Neural-network predictions for real and hypothetical materials

CuHfS4Y in Imma; ML-r2SCAN meta-GGA; hole effective mass: 0.75 m0
CaCrF5 in Amm2; ML-r2SCAN meta-GGA; hole effective mass: 21.0 m0
Ag3GaS3 in C2/c; ML-r2SCAN meta-GGA; hole effective mass: 0.94 m0
BeNaP in Pnma; ML-r2SCAN meta-GGA; hole effective mass: 0.56 m0
Ca3MoN4 in Pmn21; ML-r2SCAN meta-GGA; hole effective mass: 3.23 m0
CaCo3Ge3MgS11 in C222_1; ML-HSE06 with spin-orbit coupling where it matters, averaged at 300 K, over all directions; average effective mass of holes with the HSE06 hybrid functional: 3.9 m0
ordered CuInTe0.5S1.5 in C2; ML-r2SCAN+rVV10; hole effective mass: 0.78 m0
MoN4Sr3 in P2_1/m; ML-r2SCAN meta-GGA; hole effective mass: 3.7 m0
AgBiS4Zr in Imma; ML-r2SCAN meta-GGA; hole effective mass: 0.62 m0
BiF6OTa in Aem2; ML-r2SCAN meta-GGA; hole effective mass: 1.81 m0
Ba4O16SmTb7 in Cmcm; ML-r2SCAN meta-GGA; hole effective mass: 3.24 m0
AcCrS3 in C2/c; ML-r2SCAN+U; hole effective mass: 1.20 m0
Rb(H2TeO3)(HTeO3) in P212121; ML-r2SCAN meta-GGA; hole effective mass: 4.3 m0
CdNaNb6O17Rb in C2/c; ML-r2SCAN meta-GGA; hole effective mass: 5.5 m0
Nb3SSeBr3Cl3 in P3m1; ML-r2SCAN+rVV10; hole effective mass: 9.5 m0
CdGeSe2 in Pmc2_1; ML-r2SCAN+rVV10; hole effective mass: 0.69 m0